Surrogate-model predictions

ML-r²SCAN+rVV10 gives Fm-3m PrH2(111) on Pnma BaCl2(001) (remark: this method failed a lab check: work of separation) a work of separation (WoS) of 0.4 J/m2.